Machine-learning estimates, not calculations

compound, space group, system, functional, result
zinc-blende ZnS, -, substitutional titanium on the zinc site neighboring substitutional boron on the zinc site, ML-estimated HSE06, complex binding energy (isolated defects minus complex) for B_Zn′ + Ti_Zn× ⇌ (B_Zn-Ti_Zn)′ 0.36 eV
tetragonal HfSiO₄, I4₁/amd, missing hafnium atom neighboring substitutional zirconium on the hafnium site, ML-predicted HSE06, complex binding energy (isolated defects minus complex) for neutral defects 0.05 eV